Surrogate-model predictions for possibly hypothetical materials

| formula | space group | system | method | formation energy of a pair of neighbouring anti-site defects [eV] |
|---|---|---|---|---|
| Er2RhGa3 | P63/mmc | Rh and Ga on each other's sites, charge: 0 | ML-r2SCAN meta-GGA | 1.2 |
| Eu<sub>2</sub>Sn<sub>2</sub>O<sub>7</sub> pyrochlore | - | Eu_Sn + Sn_Eu antisite pair, charge: 0 | ML-r2SCAN meta-GGA | 2.7 |
| MgGe<sub>7</sub>Te<sub>8</sub> | R3m | Ge_Mg + Mg_Ge antisite pair, charge: 0 | ML-r2SCAN+rVV10 | 0.0 |
| In<sub>4</sub>As<sub>3</sub>N | P-43m | As_In + In_As antisite pair, charge: 0 | ML-r2SCAN meta-GGA | 2.4 |
| PrZn<sub>8</sub>Pd<sub>3</sub>Rh<sub>2</sub> | P3m1 | Rh_Zn + Zn_Rh antisite pair, charge: 0 | ML-r2SCAN meta-GGA | 0.3 |
| Fe<sub>7</sub>Al<sub>45</sub> | C2/m | Al_Fe + Fe_Al antisite pair, charge: 0 | ML-r2SCAN meta-GGA | 1.4 |
| LiHfAl<sub>3</sub>SiO<sub>9</sub> | P2<sub>1</sub> | Li_O + O_Li antisite pair, charge: 0 | ML-r2SCAN meta-GGA | 4.3 |
| Sc<sub>3</sub>As<sub>2</sub>S | Immm | Sc_As + As_Sc antisite pair, charge: 0 | ML-r2SCAN meta-GGA | 6.9 |
| cerium lead oxide CePb7O16 | P1 | Ce–Pb antisite pair, charge: 0 | ML-r2SCAN meta-GGA | -0.1 |
| Y<sub>2</sub>O<sub>2</sub>Se | P-3m1 | O_Se + Se_O antisite pair, charge: 0 | ML-r2SCAN meta-GGA | 3.8 |
| RuAl<sub>6</sub> | Cmcm | Al_Ru + Ru_Al antisite pair, charge: 0 | ML-r2SCAN meta-GGA | 1.6 |
| ordered Mg<sub>0.5</sub>Zn<sub>0.5</sub>Se | P-4m2 | Mg_Zn + Zn_Mg antisite pair, charge: 0 | ML-r2SCAN+rVV10 | -0.1 |
| GaOCl | Pca2<sub>1</sub> | Cl_Ga + Ga_Cl antisite pair, charge: 0 | ML-r2SCAN meta-GGA | 6.6 |
| SnGeSiS<sub>6</sub> | P2<sub>1</sub>/c | Ge_Si + Si_Ge antisite pair, charge: 0 | ML-r2SCAN meta-GGA | 0.2 |
| La<sub>2</sub>NAl<sub>4</sub> | P-62c | N_Al + Al_N antisite pair, charge: 0 | ML-r2SCAN meta-GGA | 3.5 |
| NiInGeS4 | I-4 | Ge and In on each other's sites, charge: 0 | ML-r2SCAN meta-GGA | 0.5 |